* MgRhTeO6 in P42nm: ML-PBEsol+U wavenumber of the most intense infrared band 559 1/cm
* Bi2(TeO4)3 in Cm: ML-r²SCAN+U and HSE06 wavenumber of the most intense infrared band 534 1/cm
* GeP2S6 in R3: ML-r²SCAN+rVV10 and r²SCAN wavenumber of the most intense infrared band 540 1/cm
* BaTiS2O in P-3: ML-r²SCAN+U+rVV10 and HSE06 wavenumber of the most intense infrared band 451 1/cm
* AgYHgSe3 in Cmcm: ML-r²SCAN+rVV10 and r²SCAN wavenumber of the most intense infrared band 127 1/cm
* KTlF3 in P-1: ML-DFT (r2SCAN) wavenumber of the most intense infrared band 315 1/cm
* MgSc2CdO6 in P1: ML-r²SCAN+U and HSE06 wavenumber of the most intense infrared band 402 1/cm
* LiAlC2O6 in C2/c: ML-r²SCAN+U and HSE06 wavenumber of the most intense infrared band 1463 1/cm